Estimated by a model fitted to DFT

We ran surrogate HSE06 on the Ga_i-Ni_i complex in β-Ga2O3 and found that its charge-neutral pair binding energy is 0.42 eV.
We ran ML-predicted r2SCAN on Sr_Ni with a neighbouring V_Ni in Ni (fcc) and found that its kinetic barrier to long-range diffusion is 1.78 eV.
When substitutional Cd on the Hf sublattice next to interstitial Li in monoclinic HfO2 is calculated with ML-HSE06 (remark: shallow levels aren't counted), the energy of the +1/0 transition above the valence band top is 0.83 eV.
We ran surrogate HSE06 on the Co interstitial in charge state +1 in In2O3 (bixbyite) and found that its migration barrier is 0.82 eV.
We ran surrogate HSE06 on the nearest-neighbour pair of the Te_Ge substitutional defect and Be on the Ge sublattice in germanium and found that its binding energy with the Fermi level at the valence band's top is 1.35 eV.
When N in interstitial configuration with charge 0 in SiO2 (P3221) (α-quartz) is calculated with estimated HSE06, the diffusion barrier is 1.41 eV.
We ran estimated HSE06 on a single Cl interstitial next to the N-on-Si substitution in 4H-SiC and found that its pair binding energy at total charge +2 is 0.9 eV.
We ran ML-estimated HSE06 on the nearest-neighbour pair of La on the Al sublattice and the P_Al substitutional defect in α-Al2O3 and found that its binding energy for La_Al(0) + P_Al(-4) → La_Al–P_Al(-4) is 1.14 eV.
When the Li_Ga-W_Zn pair in crystalline InGaZnO4, with Ga and Zn ordered in rows is calculated with ML-HSE06, the pair binding energy for a Fermi level at the valence band's top is 0.67 eV.
When diffusing Pt interstitials in charge state +1 in zinc-blende ZnTe is calculated with ML-HSE06, the migration barrier is 0.41 eV.
When Lu in place of one Sn atom next to a Cu_i interstitial in cassiterite (SnO2) is calculated with ML-HSE06, the fixed-charge binding energy for Lu_Sn(-1) + Cu_i(+1) → Lu_Sn–Cu_i(0) is 0.82 eV.
When C on O's site next to La on Sc's site in C-type Sc2O3 is calculated with ML-estimated HSE06, the neutral complex dissociation energy is 0.51 eV.
We ran ML-predicted HSE06 on In on Mo's site next to interstitial Fe in 2H-MoS2 (P63/mmc) and found that its binding energy for all-neutral constituents is 2.78 eV.
When Y on Si's site next to Y on Si's site in orthorhombic Si2N2O is calculated with ML-HSE06, the E_B (neutral) is 0.74 eV.
When the arsenic vacancy beside a sulfur atom occupying an arsenic site in zinc-blende BAs is calculated with ML-predicted HSE06, the association energy for S_As(+1) + v_As(+1) → S_As–v_As(+2) is -0.27 eV.
We ran ML-HSE06 on Nb occupying one Ti site next to an extra Na atom between lattice sites in rutile TiO2 and found that its association energy for Nb_Ti(0) + Na_i(+1) → Nb_Ti–Na_i(+1) is -0.03 eV.